compound  theory  remark  result
glassy sodium-nickel-molybdenum (48 at.% Na, 47 at.% Ni and 5 at.% Mo)  ML-DFT-r2SCAN  a learned potential made the glass  density 4.11 g/cm³
(Ba,Ra)Ox-inserted amorphous SiO2/HfO2 (inserted cations: 50% Ba, 50% Ra)  ML-DFT-r2SCAN  a learned potential made the glass; this method failed a lab check; the HfO2 is largely crystalline  ΔVt -1.271 V